PSe<sub>4</sub>Sn<sub>6</sub>Te<sub>5</sub> (C2/m, monoclinic) | ML-r²SCAN | bulk modulus K: 27.0 GPa
Li(110)/VSi<sub>2</sub>(0001) interface | ML-r²SCAN+rVV10 (remark: this method failed a lab check) | ideal work of separation (W<sub>sep</sub>): 1.91 J/m^2
zinc tin arsenide (I-42d, tetragonal), interstitial arsenic | ML-HSE06 (remark: further charges may be stable) | (+/0) level relative to the valence band maximum: 0.57 eV
zinc indate (Fd-3m, cubic), interstitial hydrogen atom | ML-r²SCAN with HSE06 band edges (remark: further charges may be stable) | (0/-) level relative to the valence band maximum: 3.37 eV
MoOsW<sub>2</sub> (Fm-3m, cubic) | ML-r²SCAN, from the Fermi surface | average plasma frequency ω<sub>p</sub>: 6.69 eV
In<sub>3</sub>N<sub>2</sub>Sr<sub>2</sub> (Cmcm, orthorhombic) | ML-r²SCAN | shear modulus of elasticity: 34.6 GPa
Cs2AgSbF6 (Fm-3m) | ML-HSE06 | predicted E<sub>g</sub>: 3.60 eV
HgP<sub>2</sub> (Pna2<sub>1</sub>, orthorhombic), (010) slab, from the bulk band edges | ML-r²SCAN | valence band maximum below the vacuum level: 5.09 eV
C19H24N4O3 (P1) | ML-r²SCAN | directionally averaged lattice thermal conductivity κ<sub>l</sub> at 300 K for a monoisotopic composition (Peierls–Boltzmann equation, r2SCAN): 1.41 W/m-K
AgBeLiS<sub>4</sub>Si (I-4, tetragonal) | ML-HSE06 | static ε<sub>r</sub>: 7.5
a-Si<sub>26.3</sub>Ba<sub>11.3</sub>Zr<sub>4.2</sub>O<sub>30.3</sub>N<sub>28</sub> | ML-r²SCAN with HSE06's shift (remark: a learned potential made the glass; this method failed a lab check) | predicted Tauc gap: 3.81 eV
amorphous Nb0.7Y0.3O2.2 on monolayer MoTe2 | ML-r²SCAN with hybrid band edges (remark: a learned potential made the glass; this method failed a lab check) | ΔE<sub>c</sub> (barrier for electrons): 0.37 eV
LiTe<sub>2</sub>Y (I-42d, tetragonal), (110) slab | an ML model of the study of adsorption in HSE06 (starting from r²SCAN's structures) | adsorption energy E<sub>ads</sub> of OH calculated with the HSE06 hybrid functional: 0.09 eV
AuCoY<sub>4</sub> (P-1, triclinic) | ML-r²SCAN | free-carrier plasma frequency: 1.62 eV
Hf<sub>4</sub>N<sub>2</sub>Zn (R-3m, rhombohedral) | ML-r²SCAN | shear modulus of elasticity: 96 GPa
Rb2ZrHg2Pb2Br14 (C2/c) | ML-r²SCAN+rVV10 | bulk modulus K: 16.1 GPa